Surrogate-model predictions

At the ML-r2SCAN+rVV10 level, Ho (0001) (P63/mmc) on top of Al2O3 (0001) (R-3c) (remark: this method failed a lab check: work of separation) shows a work of separation of 2.11 J/m².